Rough figures, taken from calculations and perturbed at random

approximate hybrid DFT (HSE06) run on 4H-SiC in No. 186, titanium–phosphorus defect pair (TiSi–PC) finished: pairing energy (EF at midgap, > 0 is attractive) = 0.34 eV
approximate hybrid DFT (HSE06) run on baddeleyite-type HfO₂, tin–tin defect pair (SnHf–SnHf) finished: pairing energy (neutral defects, > 0 is attractive) = -0.46 eV
approximate hybrid DFT (HSE06) run on beta-Ga₂O₃ in No. 12, iron–beryllium defect pair (FeGa–BeGa) finished: pairing energy (Fermi level at the host's own trapped hole's level, > 0 is attractive) = 0.37 eV
approximate hybrid DFT (HSE06) run on C-type Y₂O₃, nitrogen–aluminum defect pair (NO–AlY) finished: pairing energy (neutral defects, > 0 is attractive) = 1.13 eV
approximate hybrid DFT (HSE06) run on quartz (SiO₂) in No. 154, vacancy–nitrogen defect pair (VO–NO) (remark: N_O–v_O(0) has rearranged away from the named sites) finished: pairing energy (EF at midgap, > 0 is attractive) = 1.62 eV